{"formula": "Co3Au on amorphous ZrO2", "xc": "ML-r²SCAN", "remark": "a learned potential made the glass", "unrelaxed work of separation [J/m²]": 1.1}
{"formula": "Ni2GeSe4", "sg": "Fd-3m", "xc": "ML-r²SCAN+rVV10", "estimated band gap [eV]": 0.0}
{"formula": "InₓAl₁₋ₓP (x = 0.375)/GaAs₁₋ₓSbₓ (x = 0.375) interface on a (001) Al₀.₉₃₇₅Ga₀.₀₆₂₅As substrate", "xc": "ML-HSE06 + spin-orbit coupling", "remark": "this method failed a lab check", "electron barrier from the first layer into the second [eV]": 0.1}
{"formula": "rhombohedral Ba₂Sc₉Bi₃Sb₄", "sg": "R3̄m, No. 166", "xc": "ML-r²SCAN", "phonon-limited resistivity at 300 K [μΩ cm]": 73}
{"formula": "a-AlSiOxNy (Al:Si = 69:31, O:N = 83:17)", "xc": "ML-r²SCAN", "remark": "a learned potential made the glass", "formation energy [eV/atom]": -2.7}
{"formula": "a-Y₀.₃₆Sr₀.₂₈Al₀.₂₄Nb₀.₁₂O₁.₄₈", "xc": "ML-r²SCAN", "remark": "a learned potential made the glass", "static dielectric constant": 15}
{"formula": "amorphous In30Si23Sn24Zr23 oxide", "xc": "ML-r²SCAN with HSE06's shift", "remark": "a learned potential made the glass; this method failed a lab check", "estimated Tauc gap [eV]": 3.7}
{"formula": "cubic Y₃Au₃Sb₄", "sg": "I4̄3d, No. 220", "case": "at 300 K", "xc": "ML-r²SCAN", "isotopically pure lattice thermal conductivity [W/(m K)]": 1.4}
{"formula": "a-SrSiTaOxNy (Sr:Si:Ta = 57:36:7, O:N = 66:34)", "xc": "an ML model of a learned potential", "density [g/cm³]": 4.3}
{"formula": "SbV–a-Al₂O₃ interface", "xc": "ML-r²SCAN", "remark": "a learned potential made the glass; this method failed a lab check", "effective work function [eV]": 4.6}
{"formula": "P4/nmm BaHI(001) on P4/nmm ThOTe(001)", "xc": "ML-r²SCAN+rVV10 with HSE06 band edges", "valence offset (film less substrate) [eV]": -0.7}
{"formula": "orthorhombic Zn₂GeO₅", "sg": "Imm2, No. 44", "xc": "ML-r²SCAN", "mean lattice thermal conductivity with one isotope of each element at 300 K by the Boltzmann equation in r2SCAN [W/(m K)]": 5}
{"formula": "monoclinic Nd₆Sn₂PTe₃", "sg": "C2/m, No. 12", "case": "neutral Nd vacancy defect (Vac(Nd)), Nd-rich", "xc": "ML-r²SCAN+rVV10", "defect formation energy [eV]": 4.1}
{"formula": "orthorhombic PdAu₂Bi", "sg": "Pmmn, No. 59", "xc": "ML-r²SCAN", "remark": "without LO-TO splitting", "top optical phonon [cm-1]": 157}
{"formula": "amorphous Ta0.9Y0.1O2.4 on monolayer WS2", "xc": "ML-r²SCAN with hybrid band edges", "remark": "a learned potential made the glass; this method failed a lab check", "electron barrier [eV]": 0.8}
{"formula": "monoclinic BiSc₃S₆ (100)", "sg": "P2₁/m, No. 11", "case": "from the bulk band edges", "xc": "ML-r²SCAN+rVV10", "ionization energy [eV]": 5.6}